Calculated results with some random noise added

HfZrO4 in Pc, 1NN complex of one Mg atom in place of a host Hf atom with the Ti-on-Hf substitution, an ordered alloy
functional: approximate HSE06
0/-2 level, VBM-referenced: 1.02 eV